Surrogate-model predictions

When VTc(110) (Pm-3m) on top of Ag(100) (Fm-3m) is calculated with estimated r²SCAN+rVV10, the work of separation per unit area is 3.1 J/m². We ran estimated r²SCAN+rVV10 on P6/mmm ThIr5(0001) on Pm-3m NdHg(111) and found that its work of separation per unit area is 4.5 J/m².